Formula & Symmetry & System & Functional & Remark & Result \\
\hline
Al$_{0.625}$In$_{0.375}$Sb/Hg$_{0.375}$Zn$_{0.625}$Se$_{0.625}$Te$_{0.375}$ interface, strained to GaSb (001) & - & - & ML-HSE06+SOC & this method failed a lab check & valence band discontinuity ΔE$_v$ (positive if higher in In$_{0.375}$Al$_{0.625}$Sb) 0.63 eV \\
PtGa & Cmcm & (001) surface & ML-r2SCAN & - & work function 4.54 eV \\
C$_9$H$_7$CrNO$_3$ & P$\bar{1}$ & - & ML-r2SCAN+rVV10 & - & estimated energy gap 2.56 eV \\
CaI$_4$LiNa & P2/m & - & ML-r2SCAN+rVV10 & - & isotope-pure κ$_{ph}$ at T = 300 K, averaged over directions (BTE, r2SCAN) 0.81 W m⁻¹ K⁻¹ \\
SrZr0.75Ge0.25O3/SrZr0.5Hf0.5O3 on SrTiO3(001) & - & - & an ML model of a dielectric-dependent hybrid+SOC & this method failed a lab check & conduction band discontinuity ΔE$_c$ (positive if higher in SrZr$_{0.5}$Hf$_{0.5}$O$_3$) -0.08 eV \\
amorphous Ti$_{91}$Ta$_6$B$_3$ & - & - & ML-r2SCAN & a learned potential made the glass & ρ 5.36 g/cm^3 \\
hexagonal InN(11$\bar{2}$0) on top of hexagonal BN(0001) & - & - & ML-r2SCAN+rVV10 with HSE06 band edges & - & valence band discontinuity ΔE$_v$ (positive if higher in InN) 0.80 eV \\
Ba0.5Pb0.5ZrO3/LaGaO3 on BaZrO3(001) & - & - & an ML model of a dielectric-dependent hybrid+SOC & this method failed a lab check & valence band discontinuity ΔE$_v$ (positive if higher in Ba$_{0.5}$Pb$_{0.5}$ZrO$_3$) 0.30 eV \\
film of TaSc on amorphous SiO$_2$ & - & - & ML-r2SCAN & a learned potential made the glass; this method failed a lab check & effective work function 3.37 eV \\
Rh$_2$Se$_3$ & P$\bar{3}$1c & - & ML-r2SCAN+rVV10 & - & estimated energy gap 0.00 eV \\
Cu$_2$GeO$_3$ & Pma2 & - & ML-r2SCANh & - & static k value 8.5 \\
IrMo & P4/mmm & - & ML-r2SCAN & - & plasma frequency 7.80 eV \\